Q: What does ML-r2SCAN+rVV10 give for Pnnm CrB4(100) on Fm-3m CoSi2(110) (remark: this method failed a lab check)?
A: The work of separation is 4.3 J/m².

Q: What does ML-r2SCAN+rVV10 give for the AlAsO₄(0001) (P3₁21)/SiO₂(101) (P4₁2₁2) interface (remark: this method failed a lab check)?
A: The work of separation is 2.6 J/m².